Surrogate-model predictions

We ran surrogate r2SCAN+rVV10 on Pnma HfSi(110) on Immm Sr2PdO3(001) (remark: this method failed a lab check: work of separation) and found that its work of separation is 1.5 J/m².
When Im-3m Mo(100) on Pbcn Mo2C(111) is calculated with surrogate r2SCAN+rVV10, the work of separation is 5 J/m².
We ran surrogate r2SCAN+rVV10 on orthorhombic Nb$_{2}$C(100) on orthorhombic NiGe(101) and found that its work of separation is 3.5 J/m².
When orthorhombic Cd$_{2}$GeAs$_{4}$(001) on cubic In$_{2}$O$_{3}$(100) is calculated with surrogate r2SCAN+rVV10, the work of separation is 1.2 J/m².
When orthorhombic SrZrO$_{3}$(001) on PbFCl-type LaSF(101) is calculated with surrogate r2SCAN+rVV10, the work of separation is 1.2 J/m².
When orthorhombic Ag$_{2}$O$_{3}$(110) on orthorhombic GaO$_{2}$H(100) is calculated with surrogate r2SCAN+rVV10, the work of separation is 0.8 J/m².
We ran surrogate r2SCAN+rVV10 on P4/nmm LaSF(001) on Pmc21 InGaN2(100) [wurtzite (11-20)] and found that its work of separation is 1.9 J/m².
When Pmmn RuB2(100) on Fm-3m DyH2(110) is calculated with surrogate r2SCAN+rVV10, the work of separation is 2.2 J/m².